Predictions of a model fitted to DFT for known or invented materials (not first-principles results).

Task: estimate the ML-r2SCAN and r2SCAN+rVV10 result for W2TeSe3 in P-6m2.
Answer: electronic contribution to the dielectric constant 12.6

Task: estimate the ML-HSE06 result for Ca5O14Se3 in #167.
Answer: electronic contribution to the dielectric constant 3.11

Q: What does ML-r2SCAN give for AsCaLi in #189?
A: The electronic dielectric permittivity εel (r2SCAN meta-GGA) is 7.89.

Q: What does ML-r2SCAN give for Be7CdS8Zn in #78?
A: The electronic dielectric permittivity εel (r2SCAN meta-GGA) is 5.46.

Task: estimate the ML-r2SCAN result for B2O6PbRa in #148.
Answer: electronic contribution to the dielectric constant 3.58

Q: What does ML-r2SCAN give for Mg2Ni3O5 in Pc?
A: The electronic dielectric permittivity εel (r2SCAN meta-GGA) is 4.55.

Q: What does ML-r2SCAN+U and HSE06 give for Li2SnO3 in P3112?
A: The electronic contribution to the dielectric constant is 3.35.

Q: What does ML-r2SCAN and HSE06 give for LuRuO4 in P-1?
A: The electronic contribution to the dielectric constant is 7.12.

Task: estimate the ML-r2SCAN result for Cs2GeS3 in #12.
Answer: electronic dielectric permittivity εel (r2SCAN meta-GGA) 3.46

Q: What does ML-r2SCAN+rVV10 and HSE06 give for CoCs6S4 in #186?
A: The electronic contribution to the dielectric constant is 3.73.

Task: estimate the ML-HSE06 result for Bi3CuS6Sr in #19.
Answer: electronic contribution to the dielectric constant 9.1

Q: What does ML-r2SCAN give for Lu2O7Zr2 in #10?
A: The electronic contribution to the dielectric constant is 4.17.

Task: estimate the ML-HSE06 result for Ga3KNa2O3Se3 in #26.
Answer: electronic contribution to the dielectric constant 3.78

Q: What does ML-r2SCAN give for As3Ba8BiC4 in #82?
A: The electronic dielectric permittivity εel (r2SCAN meta-GGA) is 8.4.

Task: estimate the ML-HSE06 result for O14PuVW3 in #7.
Answer: electronic contribution to the dielectric constant 4.69

Task: estimate the ML-r2SCAN and r2SCAN+rVV10 result for AlTe in #194.
Answer: electronic contribution to the dielectric constant 7.16

Q: What does ML-r2SCAN give for Na2ZrGeO5 in Pnnm?
A: The electronic dielectric permittivity εel (r2SCAN meta-GGA) is 3.11.

Q: What does ML-r2SCAN give for AgIn15S8Se16 in #1?
A: The electronic dielectric permittivity εel (r2SCAN meta-GGA) is 6.49.

Task: estimate the ML-r2SCAN result for Ag5Cs2I7 in #194.
Answer: electronic contribution to the dielectric constant 4.16

Q: What does ML-HSE06 give for S2SrZn in #186?
A: The electronic contribution to the dielectric constant is 4.79.

Task: estimate the ML-HSE06 result for Be3Li2O10V2 in #41.
Answer: electronic contribution to the dielectric constant 2.79

Q: What does ML-r2SCAN and r2SCAN+rVV10 give for BaBeSe2 in #62?
A: The electronic contribution to the dielectric constant is 5.16.

Task: estimate the ML-HSE06 result for Be2GeO20Si5Ti2Zn2 in #3.
Answer: electronic contribution to the dielectric constant 3.10

Task: estimate the ML-r2SCAN result for EuNb2O7Rb in #26.
Answer: electronic dielectric permittivity εel (r2SCAN meta-GGA) 4.68